Estimates for ideal, clean interfaces

estimated r2SCAN+rVV10 run on NiSi (001) on top of Bi4O7 (010) (remark: this method failed a lab check: work of separation) finished: ideal work of separation = 0.92 J m-2
estimated r2SCAN+rVV10 run on CoAl (111) on top of WSe2 (0001) (remark: this method failed a lab check: work of separation) finished: ideal work of separation = 1.21 J m-2
estimated r2SCAN+rVV10 run on YAg (100) on top of NdTe (100) finished: ideal work of separation = 1.4 J m-2
estimated r2SCAN+rVV10 run on Pm-3m CoAl(100) on Fm-3m Co2MnGe(100) finished: ideal work of separation = 6.31 J m-2
estimated r2SCAN+rVV10 run on 1T'-MoTe2 (001) on top of NdCd (111) finished: ideal work of separation = 1.41 J m-2
estimated r2SCAN+rVV10 run on ScPd3 (100) on top of Cu3Sn (001) finished: ideal work of separation = 2.97 J m-2
estimated r2SCAN+rVV10 run on SrTl (111) on top of BeTe (110) (remark: this method failed a lab check: work of separation) finished: ideal work of separation = 0.59 J m-2
estimated r2SCAN+rVV10 run on Li (100) on top of NdScO3 (101) (remark: this method failed a lab check: work of separation) finished: ideal work of separation = 1.4 J m-2
estimated r2SCAN+rVV10 run on Ti3AlN (110) on top of MgAu (110) finished: ideal work of separation = 2.79 J m-2
estimated r2SCAN+rVV10 run on TmMg (110) on top of BaMoO4 (101) (remark: this method failed a lab check: work of separation) finished: ideal work of separation = 1.17 J m-2
estimated r2SCAN+rVV10 run on TiN (100) on top of AlB2-type YSi2 (10-11) finished: ideal work of separation = 1.05 J m-2
estimated r2SCAN+rVV10 run on P4/mmm TaRu(110) on F-43m CdTe(100) (remark: this method failed a lab check: work of separation) finished: ideal work of separation = 2.05 J m-2
estimated r2SCAN+rVV10 run on Cmcm Zr3AlN(010) on P63/mmc La(0001) finished: ideal work of separation = 2.42 J m-2
estimated r2SCAN+rVV10 run on Nb (110) on top of KHgF3 (110) (remark: this method failed a lab check: work of separation) finished: ideal work of separation = 3.7 J m-2
estimated r2SCAN+rVV10 run on SrSe (100) on top of InAs (100) finished: ideal work of separation = 0.7 J m-2
estimated r2SCAN+rVV10 run on PrB6 (111) on top of TiRu (110) finished: ideal work of separation = 3.2 J m-2
estimated r2SCAN+rVV10 run on Ag2F (10-10) on top of ScF3 (100) (remark: this method failed a lab check: work of separation) finished: ideal work of separation = 1.11 J m-2
estimated r2SCAN+rVV10 run on Cmcm HfGe2(001) on C2/m As2Te3(001) (remark: this method failed a lab check: work of separation) finished: ideal work of separation = 1.08 J m-2
estimated r2SCAN+rVV10 run on Hf2Te (001) on top of HfB2 (10-11) finished: ideal work of separation = 1.89 J m-2
estimated r2SCAN+rVV10 run on Sb2Te3 (0001) on top of Lu2Sn2O7 (110) finished: ideal work of separation = 0.36 J m-2
estimated r2SCAN+rVV10 run on Ti2AlN (0001) on top of Nb (110) finished: ideal work of separation = 4.88 J m-2
estimated r2SCAN+rVV10 run on SiS2 (010) on top of Si (100) finished: ideal work of separation = 0.27 J m-2
estimated r2SCAN+rVV10 run on Re(0001) on Ti-ended Ti2SnC(0001) (211 MAX structure) (remark: this method has passed no lab check, and failed one on pairs that react) finished: ideal work of separation = 5.24 J m-2
estimated r2SCAN+rVV10 run on Pm-3m PdCu3(111) on P63/mmc Ti2AlN(0001) finished: ideal work of separation = 4.53 J m-2
estimated r2SCAN+rVV10 run on Fm-3m Ag(100) on Pnma BaCu2S2(100) (remark: this method failed a lab check: work of separation) finished: ideal work of separation = 1.5 J m-2
estimated r2SCAN+rVV10 run on P6/mmm YCu5(10-10) on R-3m AgScO2(01-12) (remark: this method failed a lab check: work of separation) finished: ideal work of separation = 2.22 J m-2
estimated r2SCAN+rVV10 run on Yb (111) on top of RbLuO2 (10-14) (remark: this method failed a lab check: work of separation) finished: ideal work of separation = 0.78 J m-2
estimated r2SCAN+rVV10 run on BeF2 (10-11) on top of NdCuS2 (001) finished: ideal work of separation = 0.84 J m-2
estimated r2SCAN+rVV10 run on ZnPdF6 (01-12) on top of Ba2ZnN2 (110) finished: ideal work of separation = 2.37 J m-2
estimated r2SCAN+rVV10 run on SrGd2O4 (001) on top of AgCd2GaS4 (100) finished: ideal work of separation = 0.68 J m-2
estimated r2SCAN+rVV10 run on Bi4Te3 (10-14) on top of K2O (111) finished: ideal work of separation = 0.35 J m-2
estimated r2SCAN+rVV10 run on Fm-3m Pd(100) on R-3m MgAl2Se4(0001) (remark: this method failed a lab check: work of separation) finished: ideal work of separation = 1.01 J m-2